Machine-learning estimates, not calculations

ML-predicted HSE06 gives interstitial Li next to interstitial N in 4H-SiC (P63mc) a pair binding energy (isolated defects minus complex) for Fermi energy at mid-gap of 1.46 eV.
ML-estimated HSE06 gives a pair made of substitutional potassium on the aluminum site and an oxygen-on-aluminum antisite in α-aluminum oxide (R-3c) a pair binding energy (isolated defects minus complex) for (K_Al-O_Al)[3+] from K_Al[+] + O_Al[2+] of 2 eV.
ML-estimated HSE06 gives a pair made of substitutional tellurium on the oxygen site and iron at an interstitial site in m-hafnia a pair binding energy (isolated defects minus complex) for (Te_O-Fe_i)[2-] from Te_O[0] + Fe_i[2-] of 0.99 eV.